Estimates, from a fitted model

Columns: ML-estimated bulk modulus [GPa]; ML-estimated rigidity modulus [GPa]
EuFe₀.₉₈₀₁Ti₀.₀₀₉₉ 33 18
CeTb₄Sb 48 26
Al₂SrGd₂S₇ 61 30
tetragonal Al₃SmB (P4mm) 90 61
ZnBa₂ 15 9
CrC6S6 14 6.9
Mg₀.₉₇Sb₂Cu₀.₀₃O₄ 52 24
Ru₂Pt 300 160